Learned estimates of DFT results for materials that may not exist

[ML-r²SCAN] InGa₃Pd₂Ru₃Rh₄ (Imm2): product of resistivity and electron mean free path along the least favourable axis = 26 ×10⁻¹⁶ Ω m²
[ML-r²SCAN] Hf₂Ge₂Zn (Cmc2₁): product of resistivity and electron mean free path along the least favourable axis = 45 ×10⁻¹⁶ Ω m²
[ML-r²SCAN] Nd₂Al₃Ge₄ (Cmce): product of resistivity and electron mean free path along the least favourable axis = 66 ×10⁻¹⁶ Ω m²
[ML-r2SCAN+rVV10] La₄InAsSe₂ (P2/m): product of resistivity and electron mean free path along the least favourable axis = 54 ×10⁻¹⁶ Ω m²
[ML-r²SCAN] LiCa₂Si₃ (Pnnm): product of resistivity and electron mean free path along the least favourable axis = 268 ×10⁻¹⁶ Ω m²
[ML-r²SCAN] Co₈CuNi₃₂Ir₇ (P2₁/m): product of resistivity and electron mean free path along the least favourable axis = 15 ×10⁻¹⁶ Ω m²
[ML-r2SCAN+rVV10] ordered As₂Si₀.₅Ge₀.₅Te (Pmmm): product of resistivity and electron mean free path along the least favourable axis = 110 ×10⁻¹⁶ Ω m²
[ML-r²SCAN] Y₇TiFe₁₄Rh₅Au₁₄ (P4/nmm): product of resistivity and electron mean free path along the least favourable axis = 44 ×10⁻¹⁶ Ω m²
[ML-r²SCAN] Cs₃AgF₇ (P4/mbm): product of resistivity and electron mean free path along the least favourable axis = 276 ×10⁻¹⁶ Ω m²
[ML-r²SCAN] Sr15Zn10Ag3Pt2 (Pmmm): product of resistivity and electron mean free path along the least favourable axis = 38 ×10⁻¹⁶ Ω m²
[ML-r²SCAN] SrMg₉Zn₈Ag₄ (Cmc2₁): product of resistivity and electron mean free path along the least favourable axis = 24 ×10⁻¹⁶ Ω m²
[ML-r²SCAN] SmIr₃B₂ (P6/mmm): product of resistivity and electron mean free path along the least favourable axis = 25 ×10⁻¹⁶ Ω m²
[ML-r²SCAN] Hf₂₀BeNiSb₁₀ (P2₁): product of resistivity and electron mean free path along the least favourable axis = 55 ×10⁻¹⁶ Ω m²
[ML-r²SCAN] La₃Zr₉Ga₁₀Rh₂ (P3̄1m): product of resistivity and electron mean free path along the least favourable axis = 43 ×10⁻¹⁶ Ω m²
[ML-r²SCAN] Nb2PdAl (P4/mmm): product of resistivity and electron mean free path along the least favourable axis = 14 ×10⁻¹⁶ Ω m²
[ML-r²SCAN] IrPdPt₃ (P1̄): product of resistivity and electron mean free path along the least favourable axis = 9 ×10⁻¹⁶ Ω m²